Au2Ca2In (P4/mbm) by ML-r2SCAN -> imaginary part of the relative permittivity at 633 nm 10.9
Ca3SnCl8 (R-3m) by ML-r2SCAN+rVV10 -> mh* (ab plane) 2.16 mₑ